Rough figures, taken from calculations and perturbed at random.

The approximate HSE06 prediction for the migration barrier (in all three dimensions) of Br migration by the interstitial mechanism in SiGe (F-43m, ordered zinc-blende, charge -1) is about 1.2 eV.
Next is N_{i} migration in hexagonal lanthanum sesquioxide (charge state -3), where approximate HSE06 puts the migration barrier (within the (0 0 1) plane) at 0.7 eV.
For tantalum-vacancy-assisted migration of tantalum-site silver in bcc elemental tantalum, approximate r2SCAN gives the migration barrier (in all three dimensions) as about 0.95 eV.
Density functional theory with approximate r2SCAN puts the migration barrier (along [1 0 0]) for Au_{i} migration in ordered ferroelectric Hf0.5Zr0.5O2 (charge state -1) (remark: In r2SCAN a form with the displaced host atom further from the guest, or the host further rearranged, lies up to 0.1 eV below the lowest compact form) at 0.95 eV.
System: Zr_{i} migration in ordered zinc-blende In0.5Ga0.5As (charge state +2); functional: approximate r2SCAN; migration barrier (within the (0 0 1) plane): 1.08 eV.
Going by approximate HSE06, the migration barrier (in all three dimensions) for Ni_{i} migration in garnet Y3Al5O12 (charge state +2, unpaired electrons: 2) should be about 0.6 eV.
At the approximate HSE06 level, the migration barrier (along [0 0 1]) for hafnium-vacancy-assisted migration of hafnium-site tungsten in monoclinic hafnium(IV) oxide (charge state -2) (remark: The r2SCAN search in the smaller supercell gave a path whose top lies 0.2 eV above this path's highest saddle in that same cell) is 2.99 eV.
In the approximate r2SCAN description of N_{i} migration in monoclinic hafnium(IV) oxide (charge state -3) (remark: The r2SCAN search in 96 sites also met a path whose top is at only about 1.3 eV), the migration barrier (within the (1 0 0) plane) is 2.87 eV.
For a system consisting of K_{i} migration in bixbyite yttrium sesquioxide (charge state +1), the approximate r2SCAN migration barrier (in all three dimensions) is about 1.79 eV.
